Machine-learning estimates, not calculations

| Crystal | Theory | Work of separation [J/m²] |
|---|---|---|
| P63/m Nb3S4(11-20) on Fm-3m LaH2(111) | ML-r2SCAN+rVV10 | 1.48 |
| tetragonal Co2B(110) on a tetragonal Mo2N(001) substrate | ML-r2SCAN+rVV10 | 3.92 |